At the ML-r2SCAN with HSE06 band edges level, S_N in zinc silicon nitride [Pna2₁] (remark: further charges may be stable) shows a transition level ε(0/+) measured from the VBM of 4.66 eV.

At the ML-HSE06+SOC level, the In₀.₆₂₅Ga₀.₃₇₅As₀.₉₃₇₅P₀.₀₆₂₅–Al₀.₇₅Ga₀.₂₅As₀.₇₅P₀.₂₅ heterointerface on a (110) GaAs substrate (remark: this method failed a lab check) shows a ΔEv (In₀.₆₂₅Ga₀.₃₇₅As₀.₉₃₇₅P₀.₀₆₂₅ relative to Al₀.₇₅Ga₀.₂₅As₀.₇₅P₀.₂₅) of 0.75 eV.

At the ML-DFT-r2SCAN level, RhZr₆As [Pm3̄] shows a formation energy of -0.49 eV per atom.

According to ML-HSE06+D3, H₆O₂ZrF₆ [C2/c] has an estimated E_gap of 8.89 eV.

At the ML-r2SCAN+U level, the (Ni_Si + Si_Ni) defect complex in NiSiO₄ [C2/m] (charge: 0) shows an antisite pair formation energy (nearby sites) of 1.34 eV.

According to ML-DFT-r2SCAN, AgCu₄Hf(110) [F4̄3m] has an E_surf of 1.94 J/m2.

At the ML-r2SCAN+rVV10 with HSE06 band edges level, the trigonal SrMg₂N₂(101̄1)/trigonal AlPO₄(0001) interface shows a ΔEv (SrMg₂N₂ relative to AlPO₄) of 3.86 eV.

According to ML-r2SCAN+rVV10 with HSE06 band edges, P63mc CdBr2(0001) [4H polytype] on Immm Rb2PtS2(011) has a ΔEv (CdBr₂ relative to Rb₂PtS₂) of -3.54 eV.